Values estimated by a neural network for possibly hypothetical materials (not first-principles results):

[ML-r2SCAN] Cs2LiYF6 (Fm-3m): VB1–VB2 splitting = 0.000 eV
[ML-r²SCAN+rVV10] NaSnP (P6₃mc): VB1–VB2 splitting = 0.726 eV
[ML-r²SCAN+rVV10] Ba₂AgO₂Br (R-3m): VB1–VB2 splitting = 0.001 eV
[ML-r2SCAN] TiNi2Se3O12 (Pc): VB1–VB2 splitting = 0.002 eV
[ML-r2SCAN] Mg2ZrO4 (Fd-3m): VB1–VB2 splitting = 0.000 eV
[ML-r²SCAN+rVV10] SbPdSe₈Br₄ (I4/mcm): VB1–VB2 splitting = 0.019 eV
[ML-r²SCAN+rVV10] Rb₆Se₂SBr₆Cl₁₂ (Cm): VB1–VB2 splitting = 0.123 eV
[ML-r²SCAN+rVV10] C₄H₁₄MoN₂S₄ (P-1): VB1–VB2 splitting = 0.030 eV
[ML-r2SCAN] AgTa4O9(VO4) (Cmcm): VB1–VB2 splitting = 0.001 eV
[ML-r2SCAN] Ba₃Sr₃Cu₈O₁₄ (C2/m): VB1–VB2 splitting = 0.038 eV
[ML-r2SCAN] Nd₂Ge₃O₉ (Fdd2): VB1–VB2 splitting = 0.003 eV
[ML-r²SCAN+rVV10] K₂GeIBr₃ (I4mm): VB1–VB2 splitting = 1.950 eV
[ML-r2SCAN] Li2Mg2Ge4O11 (P422): VB1–VB2 splitting = 0.002 eV
[ML-r2SCAN] TlH₅P₂O₈ (C2/c): VB1–VB2 splitting = 0.003 eV
[ML-r2SCAN] LiLaNbN3 (C2/c): VB1–VB2 splitting = 0.190 eV
[ML-r2SCAN] Pt₂SnO₆ (P-31m): VB1–VB2 splitting = 0.043 eV